## zinc azide (Zn(N3)2) in P2_1/c, point defect Ge_N
an ML model of the study of a defect (r²SCAN+rVV10, against HSE06's band edges) results
remark: further charges may be stable
defect formation energy (DFE) with E_F at the center of the band gap, under defect-favoring growth conditions: 3.49 eV